Estimated by a model fitted to DFT

Calculations on a Cr (110)/Hf-terminated SrHfO3 (101) stack with ML-r²SCAN+rVV10 (remark: this method failed a lab check: a work of adhesion's change between two substrates) yield a work of separation of 1.93 J/m².

With ML-r²SCAN+rVV10, we obtain for a CrB-type NiB (111)/tetragonal Ga2Te5 (100) stack (remark: this method failed a lab check: work of separation) a work of separation of 0.5 J/m².